Machine-learning estimates, not calculations

3C-SiC, F on the C sublattice paired with a single Fe interstitial at nearest-neighbour distance by estimated HSE06 -> binding energy (Fermi level at the conduction band's bottom) 1.53 eV
polar orthorhombic HfO2, nearest-neighbour configuration of the N_i defect and Lu on the Hf sublattice by estimated HSE06 -> energy released by the reaction Lu_Hf(-1) + N_i(0) → Lu_Hf–N_i(-1) 0.16 eV
diamond cubic Si, complex of F substituting for Si and Au on the Si sublattice at nearest-neighbour separation by ML-predicted HSE06 -> Fermi-level-dependent binding energy at the conduction band's bottom 1.98 eV